Surrogate-model predictions

Crystal  Theory  Remark  Work of separation [J m⁻²]
YSi2(101) [I4_1/amd]/CaNb2O6(100) [Pbcn] junction  surrogate r2SCAN+rVV10  this method failed a lab check: work of separation  1.28
Ti5Si3(10-10) [P6_3/mcm]/BaTiO3(100) [Amm2] junction  surrogate r2SCAN+rVV10  this method failed a lab check: work of separation  3.41
V3Si(100) [Pm-3n]/Cs2ZrCl6(100) [Fm-3m] junction  surrogate r2SCAN+rVV10  this method failed a lab check: work of separation  0.43
P42/n Zr3Si(100) on Pa-3 RuS2(100)  surrogate r2SCAN+rVV10  this method failed a lab check: work of separation  3.4
Pt2Si(112) [I4/mmm]/Co2FeAl(110) [Fm-3m] junction  surrogate r2SCAN+rVV10  -  4.33
LaGa2(0001) [P6/mmm]/Ba2OTe(001) [P4/nmm] junction  surrogate r2SCAN+rVV10  this method failed a lab check: work of separation  0.65
ZrC(100) [Fm-3m]/PdAs2(100) [Pa-3] junction  surrogate r2SCAN+rVV10  -  1.46
Co2FeAl(110) [Fm-3m]/La2BiO2(101) [I4/mmm] junction  surrogate r2SCAN+rVV10  -  1.82
Ag3AsS4(010) [Pmn2_1]/Th3N4(0001) [R-3m] junction  surrogate r2SCAN+rVV10  -  1
LaS(100) [Fm-3m]/Ge(110) [Fd-3m] junction  surrogate r2SCAN+rVV10  this method failed a lab check: work of separation  1.76
NiAl(110) [Pm-3m]/AgInS2(110) [I-42d] junction  surrogate r2SCAN+rVV10  this method failed a lab check: work of separation  1.41
TbZn(111) [Pm-3m]/Nb3Te(111) [Pm-3n] junction  surrogate r2SCAN+rVV10  -  3.13
R-3 Ba2BiSbO6(11-20) on R-3c GaF3(10-14)  surrogate r2SCAN+rVV10  -  1.73
TiSi(001) [Pnma]/NbB(001) [Cmcm] junction  surrogate r2SCAN+rVV10  -  3.59
P4/nmm ZrS(001) on Fm-3m HoS(100)  surrogate r2SCAN+rVV10  -  0.84
Fm-3m Cu(100) on Pm-3m YZn(110)  surrogate r2SCAN+rVV10  -  2.93
FePt(001) [P4/mmm]/MoO2(101) [P4_2/mnm] junction  surrogate r2SCAN+rVV10  -  2.71
TbHg(100) [Pm-3m]/TbZn(111) [Pm-3m] junction  surrogate r2SCAN+rVV10  -  2.24
ZrO2(001) [P4_2/nmc]/TlBiS2(01-12) [R-3m] junction  surrogate r2SCAN+rVV10  -  0.62
I-4 InPS4(100) on Pnma LaCrO3(110)  surrogate r2SCAN+rVV10  -  1.24
ErMg(100) [Pm-3m]/AlP(100) [F-43m] junction  surrogate r2SCAN+rVV10  this method failed a lab check: work of separation  3.15
Pbcn Mo2C(111) on P63/mmc PdTe(10-10)  surrogate r2SCAN+rVV10  -  2.66
LuIr2(111) [Fd-3m]/YMg(110) [Pm-3m] junction  surrogate r2SCAN+rVV10  -  3.95
MgAu(110) [Pm-3m]/TiSi2(010) [Cmcm] junction  surrogate r2SCAN+rVV10  -  2.09